| Crystal | Space group | Case | Method | Remark | Donor ionization energy (+1/0) [eV] |
|---|---|---|---|---|---|
| pyrochlore La₂Ir₂O₇ | - | substitutional Co on the Ir site (Co_Ir) | ML-r²SCAN with HSE06 band edges | further charges may be stable | 1.29 |
| Ca₆InAs₅ | #193 | In-on-Ca antisite (In_Ca) | ML-HSE | further charges may be stable | 0.13 |
| BaZrP₂O₈ | #119 | P-on-Zr antisite (P_Zr) | ML-HSE | further charges may be stable | 3.50 |
| Ba₂ZnN₂ | #139 | substitutional Eu on the Ba site (Eu_Ba) | ML-HSE | further charges may be stable | 0.54 |
| lithium hexafluoroaluminate | #14 | native Al interstitial (Alᵢ) | ML-r²SCAN with HSE06 band edges | further charges may be stable | 2.03 |
| Cd₄SeS₃ | #31 | substitutional In on the Cd site (In_Cd) | ML-r²SCAN+rVV10 with HSE06 band edges | further charges may be stable | 0.01 |
| Li₈N₂Se | #109 | N monovacancy (V_N) | ML-DD-RSH-CAM | further charges may be stable | 0.28 |
| BiTaS₄ | #52 | substitutional W on the Ta site (W_Ta) | ML-r²SCAN with HSE06 band edges | further charges may be stable | 0.50 |
| yttrium pentaphosphide | #11 | substitutional C on the P site (C_P) | ML-r²SCAN with HSE06 band edges | further charges may be stable | 0.46 |
| Sr₂Zn₂As₃ | #12 | substitutional Sn on the As site (Sn_As) | ML-HSE | further charges may be stable | 0.49 |
| Na₂CaO₂ | #122 | Ca-on-O antisite (Ca_O) | ML-HSE | further charges may be stable | 0.58 |
| Sc6WS12 | R-3 | W on Sc's site | ML-HSE | further charges may be stable | 0.20 |
| MgCa₂P₂ | #164 | substitutional N on the P site (N_P) | ML-HSE | further charges may be stable | 2.05 |
| Ba₂GeSe₅ | #14 | Se monovacancy (V_Se) | ML-DD-RSH-CAM | further charges may be stable | 1.92 |
| GaAlAs₂ | #115 | As-on-Ga antisite (As_Ga) | ML-DD-RSH-CAM | further charges may be stable | 1.00 |
| α-copper(I) tetrachloroaluminate | - | substitutional Cr on the Cu site (Cr_Cu) | ML-r²SCAN with HSE06 band edges | further charges may be stable | 2.96 |
| Sn₂O(GeBr₂) | #56 | Sn-on-Br antisite (Sn_Br) | ML-r²SCAN with HSE06 band edges | further charges may be stable | 1.30 |
| TeSe2 | R-3m | Pd on Se's site | ML-DD-RSH-CAM | further charges may be stable | 0.08 |
| calcite-type barium carbonate | - | O monovacancy (V_O) | ML-r²SCAN with HSE06 band edges | further charges may be stable | 3.83 |
| scandia | #12 | native Sc interstitial (Scᵢ) | ML-r²SCAN with HSE06 band edges | further charges may be stable | 0.30 |
| Rb₂CrH₅ | #123 | substitutional La on the H site (La_H) | ML-HSE | further charges may be stable | 1.50 |
| CdSiAsP | #9 | substitutional Nb on the Si site (Nb_Si) | ML-r²SCAN with HSE06 band edges | further charges may be stable | 1.27 |
| Sr₂Bi₂O₇ | #74 | H at an interstitial site (Hᵢ) | ML-DD-RSH-CAM | further charges may be stable | 0.22 |
| titanium disulfide | #166 | substitutional Al on the Ti site (Al_Ti) | ML-r²SCAN+rVV10 with HSE06 band edges | further charges may be stable | 0.68 |
| Cu2CdGeSe2S2 | Fmm2 | Al on Ge's site | ML-HSE | further charges may be stable | 1.31 |
| Rb2Te3 | Pnma | Cr on Te's site | ML-HSE | further charges may be stable | 1.19 |
| yttrium orthoferrite | #73 | native Fe interstitial (Feᵢ) | ML-r²SCAN with HSE06 band edges | further charges may be stable | 0.98 |
| AlN | P63mc | As on N's site | ML-r²SCAN with HSE06 band edges | further charges may be stable | 4.40 |
| hafnium disulfide | #194 | Li at an interstitial site (Liᵢ) | ML-HSE | further charges may be stable | 0.01 |
| CsSm(CO3)2 | C2/c | Zr on Sm's site | ML-HSE | further charges may be stable; 4f levels left out | 1.72 |
| InPN₂ | #26 | N-on-In antisite (N_In) | ML-r²SCAN with HSE06 band edges | further charges may be stable | 1.40 |
| CSn₇O₁₆ | #71 | Sn monovacancy (V_Sn) | ML-r²SCAN with HSE06 band edges | further charges may be stable | 1.85 |